| crystal | space group | system | functional | remark | result |
|---|---|---|---|---|---|
| amorphous In40Ge26La19Sn15 oxide | - | - | ML-r²SCAN+rVV10 | a learned potential made the glass | ρ 6.1 g cm⁻³ |
| PbSe2 | Pa-3, no. 205 | N_Se | ML-r²SCAN+rVV10 with HSE06 band edges | further charges may be stable | transition level ε(0/-) measured from the VBM 0.0 eV |
| Rh4GeAu2Fe | R-3m, no. 166 | - | ML-r2SCAN meta-GGA | - | formation energy from the elements -0.2 eV per atom |
| amorphous SiO2/HfO2 with an oxide layer of 75% Gd and 25% Te | - | - | ML-r2SCAN meta-GGA | a learned potential made the glass; this method failed a lab check; the HfO2 is largely crystalline | ΔVT -0.47 V |
| Ba2SnTe4(10-3) surface | P21, no. 4 | - | ML-r²SCAN+rVV10 | - | specific surface energy 0.4 J m-2 |
| Ru-doped hcp-Co at 750 K | - | - | ML-r2SCAN meta-GGA | - | GB segregation free energy -0.2 eV |
| MoAu5P4 | P4/mmm, no. 123 | - | ML-r2SCAN meta-GGA | - | resistivity ρ at 300 K 33 uOhm cm |
| Fe3Ge2F17 | P4332 | - | ML-r²SCAN+U | - | effective mass of holes 16 m_e |
| ScGa in contact with InAlP2(110) | - | - | ML-r2SCAN meta-GGA | - | interface energy -0.6 J m-2 |
| amorphous Al0.5Y0.5O1.29N0.14 on Si | - | - | ML-r²SCAN with hybrid band edges | a learned potential made the glass; this method failed a lab check | ΔEc (barrier for electrons) 1.6 eV |
| amorphous Ge61Hf31Ba8 oxynitride with 50% N | - | - | ML-r²SCAN+rVV10 | a learned potential made the glass | elastic modulus (E) 110 GPa |
| CuNbO4 | P-1 | - | ML-HSE06 hybrid DFT | - | estimated bandgap energy 2.0 eV |